At the ML-DFT-HSE06 level, rhombohedral SrLa6Mn4B3AlO24 (R3) shows a magnetic polarization J of 0.001 T. At the ML-r²SCAN+U level, rhombohedral NaCeMnWO6 (R3m) (at 300 kelvin) shows a κL,c of 2.25 W m⁻¹ K⁻¹. At the ML-DFT-PBEsol level, monoclinic TaPt6Te (Cm) shows an E-modulus of 115 GPa. At the ML-DFT-r2SCAN level, rhombohedral ZrCo2Ni3Pd6Au6 (R3m) shows a largest spin magnetic moment in an atom-centered sphere of 2.19 Bohr magnetons. According to ML-r²SCAN+rVV10, amorphous Ti60Ga27Si13 oxide (remark: a learned potential made the glass) has an average bond length of 1.888 Å. At the ML-DFT-r2SCAN level, tetragonal Mo2RhPt (P4/mmm) shows a dielectric loss factor ε″ at 633 nm wavelength of 42.3. According to ML-r²SCAN+U, NaCrW2O8 (P2/c) has a volume of 11.6 Å³/atom. At the ML-DFT-r2SCAN level, orthorhombic Mn5CoAs3 (Amm2) shows a calculated density of 7.04 g/cc.